These calculated values have been blurred a little, so none is exact.

Within approximate HSE06 with spin–orbit coupling, the conduction-band offset (Al₀.₅₆₂₅Ga₀.₄₃₇₅As₀.₈₇₅P₀.₁₂₅ minus AlAs₀.₈₇₅P₀.₁₂₅) for the junction between AlAsP (P content 12.5%) and Al₀.₅₆₂₅Ga₀.₄₃₇₅As₀.₈₇₅P₀.₁₂₅, coherently strained to (001)-oriented GaAs comes to about 0.23 eV.
If approximate HSE06 with spin–orbit coupling is used for the junction between InGaSb (In content 87.5%) and InAlSb (In content 87.5%), coherently strained to (110)-oriented InSb (remark: a layer has next to no gap), the resulting conduction-band offset (In₀.₈₇₅Al₀.₁₂₅Sb minus In₀.₈₇₅Ga₀.₁₂₅Sb) is 0.1 eV.
In this work, the conduction-band offset (Al₀.₅₆₂₅Ga₀.₄₃₇₅As minus Al₀.₄₃₇₅Ga₀.₅₆₂₅As) for the junction between AlGaAs (Al content 43.75%) and AlGaAs (Al content 56.25%), coherently strained to (001)-oriented GaAs at the approximate HSE06 with spin–orbit coupling level is about -0.32 eV.
Modelling In0.625Ga0.375As0.125P0.875/In0.4375Al0.125Ga0.4375As0.5P0.5 on GaAs(001) with approximate HSE06 with spin–orbit coupling, one finds that the conduction-band offset (In₀.₄₃₇₅Al₀.₁₂₅Ga₀.₄₃₇₅As₀.₅P₀.₅ minus In₀.₆₂₅Ga₀.₃₇₅As₀.₁₂₅P₀.₈₇₅) is 0.0 eV.
This section concerns Hg0.625Zn0.375Te/CdSe0.0625Te0.9375 on CdTe(001), whose conduction-band offset (CdSe₀.₀₆₂₅Te₀.₉₃₇₅ minus Hg₀.₆₂₅Zn₀.₃₇₅Te) in approximate HSE06 with spin–orbit coupling is 0.3 eV.
Next is the junction between Al₀.₆₈₇₅Ga₀.₃₁₂₅As₀.₃₇₅P₀.₆₂₅ and Al₀.₂₅Ga₀.₇₅As₀.₅₆₂₅P₀.₄₃₇₅, coherently strained to (001)-oriented AlP, where approximate HSE06 with spin–orbit coupling puts the conduction-band offset (Al₀.₂₅Ga₀.₇₅As₀.₅₆₂₅P₀.₄₃₇₅ minus Al₀.₆₈₇₅Ga₀.₃₁₂₅As₀.₃₇₅P₀.₆₂₅) at about 0.19 eV.
Approximate HSE06 with spin–orbit coupling predicts the conduction-band offset (Si₀.₂₁₈₇₅Ge₀.₆₈₇₅Sn₀.₀₉₃₇₅ minus Ge) for the junction between Ge and Si₀.₂₁₈₇₅Ge₀.₆₈₇₅Sn₀.₀₉₃₇₅, coherently strained to (001)-oriented Ge to be 0.01 eV.
At the approximate HSE06 with spin–orbit coupling level, the conduction-band offset (AlAs₀.₁₂₅P₀.₈₇₅ minus GaAs₀.₉₃₇₅P₀.₀₆₂₅) for the junction between GaAsP (P content 6.25%) and AlAsP (P content 87.5%), coherently strained to (001)-oriented GaP₀.₈₁₂₅Sb₀.₁₈₇₅ is about -0.55 eV.
